Output of a DFT surrogate:

Calculations on RbBa6Sr2LaSb4O3 (I4/mmm) with ML-r²SCAN+rVV10 yield an incompressibility of 39.8 GPa.

Calculations on BaIr2Cu (R3m) with ML-DFT-r2SCAN yield an incompressibility of 97 GPa.